{"formula": "Ba1 Cl3 Rb1", "sg": "P6_3/mmc, hexagonal", "xc": "ML-r2SCAN+U", "me* in the ab plane [m_e]": 0.5}